Properties predicted by machine learning for materials that may not exist (not simulated directly):

Ag4Pt7 (001) [C2/m, monoclinic] / ML-r²SCAN / adsorption energy of H by r2SCAN: -0.27 eV
GaAs0.0625Sb0.9375/In0.5625Al0.4375As on InAs(001) / ML-HSE06 with spin–orbit coupling (remark: this method failed a lab check) / hole barrier from the first layer into the second: 0.69 eV
As2GeO7 [P2_1, monoclinic], neutral As vacancy defect, As-rich / ML-r²SCAN / formation energy: 8.63 eV
Ca4Ir3 [I4/mmm, tetragonal] / ML-r²SCAN / formation energy: -0.28 eV per atom
Cu4MgSc3 [Im-3m, cubic] / ML-r²SCAN / plasma frequency: 4.86 eV
SnTaY4 [F-43m, cubic], pair of Sn_Ta and Ta_Sn antisite defects, charge: 0 / ML-r²SCAN / energy to exchange two nearby atoms: 0.68 eV
Cl3FSn [C2/m, monoclinic] / ML-r²SCAN+rVV10 / formation energy: -1.54 eV per atom
C2SnTi4 [R-3m, rhombohedral] / ML-r²SCAN / plasma frequency: 3.68 eV